compound & space group & system & theory & defect formation enthalpy ΔH$_f$ [eV] \\
\hline
Fe2AlN2 & Cmmm & neutral N vacancy, N-rich & ML-r2SCAN meta-GGA & 1.02 \\
orthorhombic Ca-In compound Ca$_5$In$_2$ & Ibam & neutral Ca vacancy, Ca-rich limit & ML-DFT (PBEsol) & 1.31 \\
Y2Sc3V3Cu2O17 & Pm & neutral O vacancy, O-rich & ML-r2SCAN meta-GGA & 2.60 \\
tetragonal Mg$_7$C$_2$N$_2$ & P-4m2 & neutral N vacancy, N-rich limit & ML-r2SCAN meta-GGA & 3.33 \\
cubic Y$_4$C$_3$Rh & Pm-3m & neutral Y vacancy, Y-rich limit & ML-r2SCAN meta-GGA & 4.16 \\
Zr11Nb5Ta16 & P3m1 & neutral Ta vacancy, Ta-rich & ML-r2SCAN meta-GGA & 2.01 \\
tetragonal La$_4$Mn$_{10}$Zn$_5$As$_8$P & P4 & neutral P vacancy, P-rich limit & ML-r2SCAN meta-GGA & 2.76 \\
hexagonal calcium nickel germanide CaNi$_2$Ge & P6$_3$/mmc & neutral Ni vacancy, Ni-rich limit & ML-r2SCAN meta-GGA & 0.63 \\
PrBiTe & P4/nmm & neutral Pr vacancy, Pr-rich & ML-r²SCAN+rVV10 & 5.85 \\
rhombohedral CaSc$_4$As$_4$S & R3m & neutral Sc vacancy, Sc-rich limit & ML-r2SCAN meta-GGA & 5.73 \\
tetragonal copper yttrium molybdenum selenide CuYMo$_6$Se$_8$ & I-4 & neutral Se vacancy, Se-rich limit & ML-r2SCAN meta-GGA & 3.19 \\
tetragonal calcium gold magnesium silicide Ca$_2$AuMg$_4$Si$_3$ & P-4m2 & neutral Ca vacancy, Ca-rich limit & ML-r2SCAN meta-GGA & 2.91 \\
SnC2Si & Pc & neutral Sn vacancy, Sn-rich & ML-r2SCAN meta-GGA & 4.45 \\
tetragonal potassium rhenium oxide KReO$_4$ & I4$_1$/a & neutral O vacancy, O-rich limit & ML-r²SCAN+rVV10 & 4.29 \\
monoclinic aluminum gallium nitride AlGa$_3$N$_4$ & Cm & neutral Al vacancy, Al-rich limit & ML-r2SCAN meta-GGA & 9.37 \\
orthorhombic rubidium sodium tungsten sulfide RbNaWS$_4$ & Pbam & neutral S vacancy, S-rich limit & ML-r²SCAN+rVV10 & 2.96 \\
rhombohedral lithium boride Li$_3$B$_2$ & R-3m & neutral Li vacancy, Li-rich limit & ML-r2SCAN meta-GGA & 0.79 \\
cubic La-Sc-Ir compound La$_4$ScIr & F-43m & neutral Ir vacancy, Ir-rich limit & ML-r2SCAN meta-GGA & 2.81 \\
orthorhombic barium strontium platinum oxide Ba$_7$SrPt$_4$O$_{12}$ & Immm & neutral O vacancy, O-rich limit & ML-r2SCAN meta-GGA & 3.10 \\
trigonal U$_4$Ti$_4$Re$_7$Si$_{10}$Au$_2$ & P321 & neutral Si vacancy, Si-rich limit & ML-r2SCAN meta-GGA & 2.92 \\
tetragonal Ta-Mn-Pd compound Ta$_5$Mn$_4$Pd & P4/mmm & neutral Mn vacancy, Mn-rich limit & ML-r2SCAN meta-GGA & 2.09 \\
BaNdCdPSe2 & Cmcm & neutral P vacancy, P-rich & ML-r2SCAN meta-GGA & 2.43 \\
monoclinic KBaScWO$_6$ & C2/m & neutral O vacancy, O-rich limit & ML-r2SCAN meta-GGA & 5.85 \\
orthorhombic Cu-W compound CuW$_3$ & Immm & neutral W vacancy, W-rich limit & ML-r2SCAN meta-GGA & 3.20 \\
triclinic Pd$_5$SbTe$_5$ & P-1 & neutral Te vacancy, Te-rich limit & ML-r²SCAN+rVV10 & 1.50 \\
Pd17S15 & Pm-3m & neutral S vacancy, S-rich & ML-r2SCAN meta-GGA & 2.26 \\
trigonal strontium titanium vanadium oxide SrTiV$_2$O$_8$ & P-3m1 & neutral Ti vacancy, Ti-rich limit & ML-r2SCAN meta-GGA & 14.65 \\
Cu3SbS4 & Pmn21 & neutral Cu vacancy, Cu-rich & ML-r2SCAN meta-GGA & 0.61 \\
tetragonal Fe$_5$B$_2$P & I4/mcm & neutral P vacancy, P-rich limit & ML-r2SCAN meta-GGA & 2.31 \\
triclinic Na$_2$BiAsS$_4$ & P1 & neutral S vacancy, S-rich limit & ML-r2SCAN meta-GGA & 1.37 \\
tetragonal scandium titanium nitride ScTiN$_2$ & I4$_1$/amd & neutral Ti vacancy, Ti-rich limit & ML-r2SCAN meta-GGA & 3.93 \\
Fe5Co4Si & Cmmm & neutral Co vacancy, Co-rich & ML-r2SCAN meta-GGA & 1.90 \\